Machine-learning estimates for materials that may not exist (not calculations).

PbHfO<sub>3</sub>/BiScO<sub>3</sub> heterojunction, strained to BaHf<sub>0.5</sub>Sn<sub>0.5</sub>O<sub>3</sub> (001) | an ML model of a dielectric-dependent hybrid with spin–orbit coupling (remark: this method failed a lab check) | band offset VBM(PbHfO<sub>3</sub>) − VBM(BiScO<sub>3</sub>): 0.11 eV
Al<sub>8</sub>MgO<sub>16</sub>Zn<sub>3</sub> (I-42d, No. 122) | ML-DFT-r2SCAN | predicted E<sub>gap</sub>: 4.94 eV
Ti<sub>2</sub>N (101) with a CuPd (110) overlayer | ML-r2SCAN+rVV10 (remark: this method failed a lab check) | work of separation: 3.43 J/m^2
GaAs<sub>1−x</sub>Sb<sub>x</sub> (x = 0.3125)/GaAs<sub>1−x</sub>Sb<sub>x</sub> (x = 0.5) heterojunction, strained to InP (110) | ML-HSE06 with spin–orbit coupling (remark: this method failed a lab check) | band offset VBM(GaAs<sub>0.6875</sub>Sb<sub>0.3125</sub>) − VBM(GaAs<sub>0.5</sub>Sb<sub>0.5</sub>): -0.05 eV
AlLa<sub>4</sub>N<sub>2</sub> (Cmcm, No. 63), neutral nitrogen-site vacancy (V<sub>N</sub>), under nitrogen-rich conditions | ML-DFT-r2SCAN | formation energy E<sub>f</sub>: 3.44 eV
amorphous Sn69Ga13Si13Al5 oxide | ML-DFT-r2SCAN (remark: a learned potential made the glass) | static dielectric constant: 12.7
Ag<sub>6</sub>NbPd<sub>4</sub>Zn<sub>7</sub> (R-3m, No. 166) | ML-DFT-r2SCAN | formation energy per atom: -0.19 eV per atom
Au<sub>3</sub>PSe<sub>4</sub> (P-3m1, No. 164) | ML-DFT-HSE06 | predicted E<sub>gap</sub>: 1.37 eV
monolayer phosphorene in contact with TaSe<sub>2</sub> | ML-r2SCAN+rVV10 with HSE06 band edges (remark: this method failed a lab check) | barrier height Φ<sub>Bn</sub>: 1.33 eV
CN<sub>5</sub>RbY<sub>5</sub> (I4/mmm, No. 139) | ML-DFT-r2SCAN | room-temperature resistivity: 67 uOhm cm
CrAl7 (Fm-3m), neutral Al vacancy, Al-rich | ML-DFT-r2SCAN | formation energy E<sub>f</sub>: 0.47 eV
In<sub>0.75</sub>Ga<sub>0.25</sub>As<sub>0.8125</sub>Sb<sub>0.1875</sub>/In<sub>x</sub>Al<sub>1−x</sub>Sb (x = 0.25) heterojunction, strained to Al<sub>0.625</sub>Ga<sub>0.375</sub>Sb (001) | ML-HSE06 with spin–orbit coupling (remark: this method failed a lab check) | band offset CBM(In<sub>0.25</sub>Al<sub>0.75</sub>Sb) − CBM(In<sub>0.75</sub>Ga<sub>0.25</sub>As<sub>0.8125</sub>Sb<sub>0.1875</sub>): 1.40 eV
Al-Ga-Hf-O glass (cation ratio Al:Ga:Hf = 67:19:14) | ML-DFT-r2SCAN (remark: a learned potential made the glass) | static dielectric constant: 10.6
Al0.625Ga0.375As/In0.1875Al0.5625Ga0.25As on Si0.5Ge0.5(001) | ML-HSE06 with spin–orbit coupling (remark: this method failed a lab check) | band offset CBM(In<sub>0.1875</sub>Al<sub>0.5625</sub>Ga<sub>0.25</sub>As) − CBM(Al<sub>0.625</sub>Ga<sub>0.375</sub>As): 0.00 eV
Fm-3m KI(100) on C2/c V2Se9(110) | ML-r2SCAN+rVV10 with HSE06 band edges | band offset VBM(KI) − VBM(V<sub>2</sub>Se<sub>9</sub>): -0.82 eV
film of P6<sub>3</sub>/mmc MnTe (0001) on R-3m B<sub>6</sub>O (01-12) | ML-r2SCAN+rVV10 with HSE06 band edges | band offset VBM(MnTe) − VBM(B<sub>6</sub>O): 1.38 eV
BaFe2S3 (Pm), neutral S vacancy, S-rich | ML-DFT-r2SCAN | formation energy E<sub>f</sub>: 2.97 eV
Fm-3m Ag(110) on Fm-3m TiN(100) | ML-r2SCAN+rVV10 (remark: this method failed a lab check) | work of separation: 1.31 J/m^2
C<sub>10</sub>F<sub>14</sub>NNa (P-1, No. 2) | ML-r2SCAN+rVV10 | bulk elastic modulus: 13.6 GPa
Al<sub>6</sub>C<sub>6</sub>LaY (P1, No. 1), 300 K | ML-DFT-r2SCAN | isotopically pure κ<sub>ph</sub>: 8.4 W m⁻¹ K⁻¹
BCCuY (P4/nmm, No. 129) | ML-r2SCAN, quasi-harmonic to first order | r²SCAN orientation-averaged coefficient of linear thermal expansion at 300 K: 9.2 10⁻⁶/K
CuGaZn<sub>2</sub> (Fm-3m, No. 225) | ML-DFT-r2SCAN | formation energy per atom: 0.07 eV per atom
Nb<sub>2</sub>S<sub>9</sub> (P-1, No. 2), sulfur-site vacancy (V<sub>S</sub>), under the most favorable growth conditions for the defect | ML-r2SCAN+rVV10 with HSE06 band edges (remark: further charges may be stable) | defect formation enthalpy with the Fermi energy at midgap: 0.24 eV
silver-tellurium-selenium glass (18 at.% Ag, 31 at.% Te and 51 at.% Se) | ML-r2SCAN+rVV10 (remark: a learned potential made the glass) | density: 5.87 g/cc